Estimated by a model fitted to DFT

Crystal	Theory	Remark	Interface separation energy [J/m²]
hexagonal TaB₂(0001) with a monoclinic MoO₂(010) overlayer	ML-estimated r2SCAN+rVV10	-	3.58
trigonal MgO₂H₂(0001) with an orthorhombic Pd₇Se₄(110) overlayer	ML-estimated r2SCAN+rVV10	this method failed a lab check: work of separation	0.51